Approximate values from a learned model for materials that may not exist (not first-principles results)

## Ca2Pt3Zn (R-3m)
ML-hybrid DFT (HSE06) results
predicted band gap: 0.00 eV

## Th3P4 (thorium(IV) phosphide) (No. 220)
ML-hybrid DFT (HSE06) results
predicted band gap: 0.62 eV

## Y(HSO4)3 (No. 14)
ML-hybrid DFT (HSE06) results
predicted band gap: 7.89 eV

## FrNiF3 (No. 156)
ML-hybrid DFT (HSE06) results
predicted band gap: 5.96 eV